These calculated values have been blurred a little, so none is exact

We ran approximate HSE on a F–N defect pair (F_O–N_O) in monoclinic hafnium(IV) oxide (P21/c) and found that its pairing energy for F_O^0 + N_O^- → (F_O-N_O)^- (positive if bound) is 0.02 eV.